## PtZrPd₂Ag₂In₂ (P4̄m2)
ML-r2SCAN results
lowest plasmon energy ħω_pl: 11.8 eV

## SrBiPd₂In₄ (Amm2)
ML-r2SCAN results
mean interband ε″ (800–2500 nm): 39.8

## Lu₂BC₂ (I4/mmm)
ML-r2SCAN results
density of states at the Fermi energy: 0.331 per eV per atom

## La₁₂Mg₆GaCo₃Si₅ (Pmn2₁)
ML-r2SCAN results
ε2^inter(3 eV): 12.2